# Approximate values from a learned model

According to ML-r2SCAN meta-GGA, CaMg2Ge (space group P4/nmm) has a T_vis of a 10 nm film of 17.1 %. According to ML-r2SCAN meta-GGA, Ce1 Hf2 N6 Zn3 (space group P1, no. 1) has a F_vib(600 K) of -71 meV atom⁻¹. According to ML-r2SCAN meta-GGA, Co2 Ga2 Mn4 P3 Zr4 (space group R-3m, no. 166) has a minimum unscreened plasma frequency of 1.30 eV. According to ML-r2SCAN meta-GGA, AgNiGa4 (space group Cmcm) has a P-wave velocity V_P of 4.24 km/s. According to ML-r2SCAN meta-GGA, Ca1 In1 Mn4 Sc2 (space group R-3m, no. 166) has a reflectance at a wavelength of 450 nm of 43.1 %. According to ML-r2SCAN meta-GGA, Ga1 Mo5 Sr2 (space group I4/mmm, no. 139) has a lateral contraction ratio ν of 0.273. At the ML-r2SCAN meta-GGA level, Ag5 La4 Ru5 Y6 (space group Pmmm, no. 47) shows a θ_D of 220 K. At the ML-r2SCAN and HSE06 level, La4 Mn1 Se6 Te1 (space group P6_3mc, no. 186) shows a highest transverse thin-film piezoelectric coefficient e_31,f of 0.56 C/m². According to ML-r2SCAN meta-GGA, O16 Tc1 Zr7 (space group P1, no. 1) has a mean atomic volume of 11.6 A^3/atom. According to ML-r2SCAN meta-GGA, Au8 Ga1 La4 Mg2 Pd6 (space group I4/mmm, no. 139) (remark: probably metallic, and in good metals electrons carry most of the heat) has a minimum lattice contribution to the thermal conductivity of 0.484 W/m-K. According to ML-r2SCAN meta-GGA, Au3 Ga7 La3 Ta2 Zn12 (space group Pmmn, no. 59) has a total magnetic moment per atom of 0.000 μB/atom. According to ML-r2SCAN meta-GGA, SrAl2S4 (strontium thioaluminate) (space group Fddd, no. 70) has an electronic contribution to the polarizability of 20.9 Å³ per formula unit. At the ML-r2SCAN meta-GGA level, Ga3 Ir15 Mg1 Mn6 (space group I4/mmm, no. 139) shows a reflectance at the local minimum of the reflection spectrum of 58.7 %. At the ML-r2SCAN+U level, K2 Mn1 O6 S2 (space group R-3m, no. 166) shows a F_vib(100 K) of 67.2 meV atom⁻¹. At the ML-r2SCAN+rVV10 level, the ZnS(110) [F-43m]/Li3P(0001) [P6_3/mmc] interface, lattice match 4 shows an interfacial dipole shift of 1.84 eV. At the ML-r2SCAN with HSE06 band edges level, Rh2Si on H-terminated diamond(111) (remark: this method failed a lab check) shows a p-type SBH of 0.53 eV. At the ML-r2SCAN meta-GGA level, Ca4ThN4 (space group P-1) shows an average sound velocity of 3.29 km/s. At the ML-r2SCAN+U shifted to the HSE06 gap level, LuCoO3 (lutetium cobalt oxide) (space group Pnma, no. 62) shows a predicted absorption threshold measured from the band-gap energy of 0.107 eV. According to ML-r2SCAN+U, Cr1 F6 Li3 (space group P-31c, no. 163) has a magnon bandwidth W of 0.35 meV. At the ML-r2SCAN+U shifted to the HSE06 gap level, Bi3 Ga1 O6 (space group Cmc2_1, no. 36) shows an optical absorption edge at 1 μm⁻¹ (direct transitions only) of 3.86 eV. According to ML-HSE06 hybrid DFT, Ca2 Nb1 O6 V1 (space group I4/mmm, no. 139) has a maximum local magnetic moment of 1.41 μ_B. According to ML-r2SCAN meta-GGA, Ba7 Cd1 O32 Pb3 Sn9 (space group P-1, no. 2) (T/K = 300) has a C_V per unit volume of 2.29 MJ/(m³ K). According to ML-r2SCAN meta-GGA, Au6 Ce14 Ti12 Zn2 Zr9 (space group P-43m, no. 215) has an E of 95 GPa. According to ML-r2SCAN meta-GGA, CaMg3Pd (space group Pm-3m) has an elastic stiffness constant C11 of 69 GPa.